| compound | space group | case | method | remark | result |
|---|---|---|---|---|---|
| Pd(NO3)2 | P21/c | - | ML-DFT (r2SCAN) | - | mean linear CTE at 300 K 17.3 ppm/°C |
| Hf/a-HfSiO4 gate stack, interfacial oxygen 4.5 nm⁻² | - | - | ML-DFT (r2SCAN) | a learned potential made the glass | unrelaxed work of adhesion 2.36 J/m2 |
| 3C-SiC(110)/SrVO3 interface | - | - | ML-DFT (r2SCAN) | - | interfacial energy per unit area (γ_int) -0.84 J/m2 |
| In5Ge | Cmmm | (001) surface | ML-DFT (r2SCAN) | - | work function Φ 4.04 eV |
| Bi(0001) on CaO(001) (rock salt structure) | - | - | ML-r2SCAN+rVV10 | this method failed a lab check | ideal work of separation (W_sep) 0.33 J/m2 |
| KNbO3/SrHfO3 interface grown on NdScO3(001) | - | - | an ML model of a dielectric-dependent hybrid+SOC | this method failed a lab check | conduction band offset of SrHfO3 with respect to KNbO3 3.02 eV |
| amorphous Ta44Zr23Ge22Te11 oxide | - | - | ML-r2SCAN+rVV10 | a learned potential made the glass | gravimetric density 6.16 g/cm^3 |
| Bi(0001) on KCl(001) (rock salt structure) | - | - | ML-r2SCAN+rVV10 | this method failed a lab check | ideal work of separation (W_sep) 0.19 J/m2 |
| W3MnB3 | Cmcm | - | ML-DFT (r2SCAN) | - | predicted band-gap energy 0.00 eV |
| two-layer ScOCl | - | - | ML-r2SCAN+rVV10 | this method failed a lab check | interfacial work of separation 0.209 J/m2 |
| two-layer VNi2Te2 | - | - | ML-r2SCAN+rVV10 | this method failed a lab check | interfacial work of separation 0.381 J/m2 |
| Y14Zr2Sn7Ge3 | C2 | - | ML-DFT (r2SCAN) | - | formation enthalpy -0.85 eV/atom |
| amorphous Al72Sc15Zr13 oxynitride with 50% N | - | - | ML-r2SCAN+rVV10 | a learned potential made the glass | gravimetric density 3.60 g/cm^3 |
| LuZrO2N | Pnma | - | ML-DFT (r2SCAN) | - | mh* 0.92 m0 |
| AgPS | Pnma | N_{S}, Δμ at the growth limit of lowest defect ΔHf | ML-r2SCAN with HSE06 band edges | further charges may be stable | formation energy with the Fermi level at midgap 2.24 eV |
| MgCdInBi2(10-17) surface | R-3m | - | ML-DFT (r2SCAN) | - | work function Φ 4.14 eV |